| crystal | functional | result |
|---|---|---|
| BaWO4(001)/KNbO3(100) | ML-r2SCAN+rVV10 with HSE06 band edges | hole barrier from BaWO4 into KNbO3 -1.1 eV |
| NaI(110)/Bi2GeTe4(0001) | ML-r2SCAN+rVV10 with HSE06 band edges | hole barrier from NaI into Bi2GeTe4 -1.0 eV |
| La2O2S(0001)/CaCN2(01-12) | ML-r2SCAN+rVV10 with HSE06 band edges | hole barrier from La2O2S into CaCN2 -0.2 eV |
| BaS(100)/hexagonal CdSe(10-10) | ML-r2SCAN+rVV10 with HSE06 band edges | hole barrier from BaS into CdSe -0.5 eV |
| Cmc21 Bi2GeO5(100) on C2/c LuNbO4(110) | ML-r2SCAN+rVV10 with HSE06 band edges | hole barrier from Bi2GeO5 into LuNbO4 -0.1 eV |
| Ba3MgNb2O9(01-11)/AlInAs2(100) [zincblende (110)], lattice match 3 | ML-r2SCAN+rVV10 with HSE06 band edges | hole barrier from Ba3MgNb2O9 into AlInAs2 -3.0 eV |
| SrSe(100)/MoO3(100) | ML-r2SCAN+rVV10 with HSE06 band edges | hole barrier from SrSe into MoO3 2.8 eV |
| Cu3NbS4(100)/OsAs2(010) | ML-r2SCAN+rVV10 with HSE06 band edges | hole barrier from Cu3NbS4 into OsAs2 -0.2 eV |